# Approximate values from a learned model (not calculations)

[ML-r2SCAN+rVV10 with HSE06 band edges] HgCd3Te4 (P-43m), Sn on Te's site, in the growth that favours it most (remark: further charges may be stable): formation energy with Fermi level in mid gap = 2.25 eV
[ML-r2SCAN] Ba5Nb4O15 (P-3m1): mean linear thermal expansion at 300 K = 12.9 ppm/K
[ML-r2SCAN] Ba2FeIr3O12 (R-3m): plasma frequency = 1.37 eV
[ML-r2SCAN] intermetallic Nb₂Co₃Pt₄ (P1̄, No. 2): bulk modulus = 230 GPa
[ML-r2SCAN] film of Sc₃Sr on a-Al₂O₃ (remark: a learned potential made the glass): unrelaxed work of separation = 3.40 J/m²
[ML-r2SCAN+rVV10] interface between molybdenum(110) and Sn-terminated orthorhombic perovskite-type calcium stannate (010) (remark: this method failed a lab check): work of separation = 3.14 J/m²
[ML-r2SCAN, from the Fermi surface] intermetallic Sn₃Pt₁₃ (Im3̄m, No. 229): mean plasma frequency = 2.82 eV
[ML-r2SCAN] BaRaNbWN₅ (C2, No. 5) (remark: without LO-TO splitting): highest zone-center phonon = 976 cm-1
[ML-HSE06] scandium(III) chloride (R3̄c, No. 167), (213̄1) slab, from the bulk band edges: ionization potential = 9.02 eV
[ML-r2SCAN] film of Mo₃Ca on a-HfO₂ (remark: a learned potential made the glass; this method failed a lab check): effective work function = 3.27 eV
[ML-r2SCAN+rVV10] Ca₁₀Sn₃Te₁₂Pb₂S₈ (Pmn2₁, No. 31): bulk modulus = 36.2 GPa
[ML-HSE06] thorium yttrium oxide (Th₃Y₂O₉) (R3̄c, No. 167): predicted band gap = 5.59 eV
[ML-r2SCAN+rVV10 with HSE06 band edges] InGaAs₂(100) [zincblende (110)]/copper indium oxide (112̄0), coincidence cell 2: valence offset (film less substrate) = 0.82 eV
[ML-r2SCAN+rVV10] lanthanum borate (011) on tetragonal hafnium oxide (001) (remark: this method failed a lab check): work of separation = 1.03 J/m²
[ML-r2SCAN] NGO (P2₁/m, No. 11): bulk modulus = 131 GPa
[ML-r2SCAN+rVV10 with HSE06 band edges] SiTeS (P3m1, No. 156), native sulfur interstitial, under the most favorable growth conditions for the defect (remark: further charges may be stable): formation energy with Fermi level in mid gap = 1.46 eV
[ML-r2SCAN] film of largely disordered Ti₃Rh on a-ZrO₂, interfacial oxygen 2 nm⁻² (remark: a learned potential made the glass): unrelaxed work of separation = 4.61 J/m²
[ML-RPBE] Ti₃Zn₂InCu₆Sn₂N₃ (I4̄m2, No. 119), (001) slab: adsorption energy of O by RPBE = 0.93 eV
[ML-r2SCAN+rVV10] melt-quenched amorphous Hf₂₃.₆Nb₇.₅Si₄.₉Al₁.₅O₃₁.₂N₃₁.₂ (remark: a learned potential made the glass): Young's modulus = 157 GPa
[ML-r2SCAN+D3] melt-quenched amorphous Te-Ge-As-Sb (30 at.% Ge, 10 at.% As and 9 at.% Sb, balance Te) (remark: a learned potential made the glass): predicted gap without tail states = 0.97 eV
[ML-r2SCAN+rVV10 with HSE06 band edges] monolayer TiS3 on Zn(10-10) (remark: this method failed a lab check): electron barrier = 0.21 eV
[ML-r2SCAN with HSE06 band edges] ZnBe3Se4 (P-43m), Bi on Se's site (remark: further charges may be stable): transition level above valence band (0/-1) = 1.65 eV
[ML-r2SCAN] Ti₂Ga on 6H-SiC(0001̄): interface energy = 1.12 J/m²
[ML-r2SCAN+rVV10] single-layer gallium(II) sulfide on a Td-WTe₂ electrode: unrelaxed work of separation = 0.24 J/m²
[ML-r2SCAN] Ba2CuZn7 (P-4m2), (001) surface: surface energy = 0.72 J/m2
[ML-r2SCAN] HgBeSiO₄ (I4̄, No. 82): predicted band gap = 2.34 eV
[ML-r2SCAN+rVV10 with HSE06 band edges] Fm-3m Au(110) on P63/m Sr3GaN3(0001) (remark: this method failed a lab check): electron barrier = -0.02 eV
[ML-r2SCAN+rVV10] amorphous In58Zn20Al14Ga8 oxide (remark: a learned potential made the glass): Young's modulus = 108 GPa
[ML-r2SCAN] silver aluminum oxide (Pna2₁, No. 33): bulk modulus = 123 GPa
[ML-r2SCAN+rVV10 with HSE06 band edges] GaO₂H(100)/lead zirconate (011): valence offset (film less substrate) = -1.86 eV
[ML-r2SCAN+rVV10 with HSE06 band edges] Pm-3m PdCu3(100) on Pnma SrCO3(100) (remark: this method failed a lab check): electron barrier = 2.90 eV
[ML-r2SCAN+rVV10 with HSE06 band edges] interface between antimony(0001) and scheelite-type calcium tungstate (112): electron barrier = 1.41 eV